Estimated by a model fitted to DFT

1. BN in F-43m, C substituting for N paired with an extra, interstitial Cl atom: surrogate HSE06 (remark: shallow levels aren't counted) E(0/-2) − E_VBM 5.16 eV
2. cubic In2O3, substitutional O on the In site with S occupying one O site as its nearest neighbour: surrogate HSE06 (remark: shallow levels aren't counted) thermodynamic +3/+1 level above the valence band 1.81 eV
3. rutile TiO2, Li replacing a Ti atom next to substitutional Mg on the Ti sublattice: estimated HSE06 (remark: shallow levels aren't counted) transition level above valence band (-1/-3) 0.65 eV
4. HfSiO4 in I41/amd, one Ni atom in place of a host Hf atom immediately neighbouring the Ge-on-Hf substitution: ML-estimated HSE06 (remark: shallow levels aren't counted) -2/-4 ionization level above the VBM 5.37 eV
5. α-quartz SiO2, extra O atom between lattice sites and I on the O sublattice side by side: ML-predicted HSE06 (remark: shallow levels aren't counted) +1/0 ionization level above the VBM 3.51 eV
6. hexagonal La2O3, O_i defect as a nearest neighbour of a single Lu atom replacing La: ML-HSE06 (remark: shallow levels aren't counted) ε(+1/0) − E_V 0.66 eV
7. rhombohedral LaAlO3, Sc_La-V_O pair: ML-predicted HSE06 (remark: shallow levels aren't counted) ε(+2/+1) − E_V 3.71 eV
8. Si2N2O in Cmc21, Ca_Si-Nb_Si complex: ML-estimated HSE06 (remark: shallow levels aren't counted) ε(0/-1) referenced to the valence band edge 1.78 eV
9. wurtzite GaN in P63mc, Zr-on-Ga substitution paired with the Be interstitial at nearest-neighbour distance: ML-estimated HSE06 (remark: shallow levels aren't counted) (+3/+1) level measured from the valence band maximum 2.81 eV
10. cubic Y2O3 in Ia-3, Al substituting for Y paired with substitutional C on the O site at nearest-neighbour distance: ML-estimated HSE06 (remark: shallow levels aren't counted) transition level above valence band (+6/+4) 2.05 eV
11. θ-Al2O3, interstitial nitrogen beside an extra, interstitial beryllium atom: ML-HSE06 (remark: shallow levels aren't counted) (+3/+2) level measured from the valence band maximum 0.91 eV
12. β-Si3N4, Mn_Si-Sn_Si complex: estimated HSE06 (remark: shallow levels aren't counted) transition level above valence band (-1/-2) 3.36 eV
13. crystalline InGaZnO4, with Ga and Zn ordered in rows, Be at a site normally held by Ga with the O vacancy as its nearest neighbour: surrogate HSE06 (remark: shallow levels aren't counted) E(+2/+1) − E_VBM 0.06 eV
14. rock-salt MgO, Ti occupying one Mg site with one Cl atom in an interstitial position as its nearest neighbour: ML-HSE06 (remark: shallow levels aren't counted) thermodynamic charge transition level (0/-1) from the valence band 5.49 eV
15. alpha-OSn, interstitial vanadium next to interstitial potassium: surrogate DFT-HSE06 (remark: shallow levels aren't counted) charge-state transition level (3+/4+) referenced to the VBM 0.2 eV
16. zinc-blende AlAs, V_Al vacancy paired with the aluminum vacancy: ML-predicted HSE06 (remark: shallow levels aren't counted) thermodynamic charge transition level (-3/-4) from the valence band 1.78 eV
17. 2H-WS2 in P63/mmc, single In atom replacing W as a nearest neighbour of Br occupying one S site: surrogate HSE06 (remark: shallow levels aren't counted) 0/-1 charge-state transition energy above the VBM 0.06 eV
18. zinc-blende InP in F-43m, complex of arsenic in place of one indium atom and fluorine replacing a phosphorus atom: ML-predicted HSE06 (remark: shallow levels aren't counted) transition level for +2/+1 relative to the VBM 0.94 eV
19. monoclinic ZrO2 in P21/c, Ba_Zr-Be_Zr complex: ML-HSE06 (remark: shallow levels aren't counted) 0/-2 thermodynamic level (from VBM) 1.48 eV
20. monoclinic HfO2, Ti at a Hf site next to substitutional W on the Hf sublattice: estimated HSE06 (remark: shallow levels aren't counted) (-1/-2) level measured from the valence band maximum 5.08 eV
21. HfZrO4 in Pc, nearest-neighbor pair of an extra, interstitial H atom and Lu substituting for Zr, an ordered alloy: ML-HSE06 (remark: shallow levels aren't counted) position of the +1/0 level above the VBM 0.46 eV
22. zinc-blende SiGe, F_Ge-In_Ge pair, an ordered alloy: surrogate HSE06 (remark: shallow levels aren't counted) position of the +2/+1 level above the VBM 0.38 eV
23. zircon, ZrSiO4, strontium in place of one zirconium atom beside substitutional potassium on the silicon sublattice: ML-HSE06 (remark: shallow levels aren't counted) ε(0/-1) above the valence band maximum 1.17 eV
24. wurtzite AlN, Fe-on-Al substitution paired with Li on the Al sublattice at nearest-neighbour distance: ML-estimated HSE06 (remark: shallow levels aren't counted) transition level for -2/-3 relative to the VBM 4.64 eV